Output of a DFT surrogate for known or invented materials:

Task: estimate the ML-r²SCAN result for Cu₂Fe₄HfIr in P4mm.
Answer: longitudinal sound velocity 4.73 km/s

Q: What does ML-r²SCAN give for FeTePt15Se20 in Cm?
A: The longitudinal sound velocity is 3.48 km/s.

Task: estimate the ML-r2SCAN+rVV10 result for C6H16MgN2O11 in C2/c.
Answer: longitudinal sound velocity 4.80 km/s

Task: estimate the ML-r²SCAN result for IO₆RhTi in P312.
Answer: longitudinal sound velocity 6.11 km/s

Q: What does ML-r²SCAN give for SiY₃Zn₃ in Imm2?
A: The longitudinal sound velocity is 5.03 km/s.

Q: What does ML-r²SCAN give for Mg₉SrTi₂ in R3̄m?
A: The longitudinal sound velocity is 6.01 km/s.

Q: What does ML-r²SCAN give for Ca₂CuIn₃Pt₄ in P4̄m2?
A: The longitudinal sound velocity is 3.61 km/s.

Task: estimate the ML-r²SCAN result for Nb₄PdZn in P4/mcc.
Answer: longitudinal sound velocity 5.57 km/s

Q: What does ML-r2SCAN+rVV10 give for zirconium triiodide in P6₃/mcm?
A: The longitudinal sound velocity is 2.42 km/s.

Task: estimate the ML-r2SCAN+rVV10 result for SrCu in P212121.
Answer: longitudinal sound velocity 3.30 km/s

Q: What does ML-r2SCAN+U give for Mg₁₀Mn₃O₁₆ in Pmmm?
A: The longitudinal sound velocity is 8.81 km/s.

Q: What does ML-r²SCAN give for Al₃Pu in R3̄m?
A: The longitudinal sound velocity is 4.78 km/s.

Q: What does ML-r²SCAN give for GdRu₂Sc in P4/mmm?
A: The longitudinal sound velocity is 4.66 km/s.

Task: estimate the ML-r²SCAN result for BNbO₄ in Cmmm.
Answer: longitudinal sound velocity 9.35 km/s

Q: What does ML-r²SCAN give for GeHfO₆Zn₂ in P4₂/mcm?
A: The longitudinal sound velocity is 6.43 km/s.

Task: estimate the ML-r²SCAN result for Ag₂BaMg₁₀ in Fmmm.
Answer: longitudinal sound velocity 4.48 km/s

Task: estimate the ML-r²SCAN result for PdPt₂ in I4/mmm.
Answer: longitudinal sound velocity 4.20 km/s

Task: estimate the ML-r²SCAN result for SiTaTi in Imma.
Answer: longitudinal sound velocity 6.14 km/s

Q: What does ML-r²SCAN give for CaIn₆Pd in P6̄m2?
A: The longitudinal sound velocity is 3.14 km/s.

Task: estimate the ML-r²SCAN result for Au₃Cu₄In₁₁Rh₃Sc₆ in C2/m.
Answer: longitudinal sound velocity 4.22 km/s

Task: estimate the ML-r²SCAN result for GaInMg₂NbO₇ in Cm.
Answer: longitudinal sound velocity 6.94 km/s

Q: What does ML-r²SCAN give for NaAu9Zn3 in C2/m?
A: The longitudinal sound velocity is 3.05 km/s.

Q: What does ML-r²SCAN give for Ba₄C₃S in R3̄m?
A: The longitudinal sound velocity is 3.42 km/s.

Q: What does ML-r²SCAN give for Ge₃IrSn in P1?
A: The longitudinal sound velocity is 4.38 km/s.

Q: What does ML-r2SCAN+rVV10 give for SbSe₄Y₅ in P1̄?
A: The longitudinal sound velocity is 4.74 km/s.

Task: estimate the ML-r²SCAN result for GaPd₅Ru₆ in Cmmm.
Answer: longitudinal sound velocity 5.61 km/s

Q: What does ML-r²SCAN give for Ag₂In in Cmcm?
A: The longitudinal sound velocity is 3.58 km/s.

Task: estimate the ML-r²SCAN result for AgHfO₄Sc in Imma.
Answer: longitudinal sound velocity 5.27 km/s

Task: estimate the ML-r²SCAN result for Fe₂Ga₆Sc in P6̄m2.
Answer: longitudinal sound velocity 4.96 km/s

Task: estimate the ML-r²SCAN result for Co₄Mn₄Mo₂TaV in F4̄3m.
Answer: longitudinal sound velocity 5.75 km/s

Q: What does ML-r²SCAN give for Se₄TiZr₂ in P4/mbm?
A: The longitudinal sound velocity is 4.84 km/s.

Task: estimate the ML-r²SCAN result for BaSr2CaCo6N5 in P4/mmm.
Answer: longitudinal sound velocity 5.38 km/s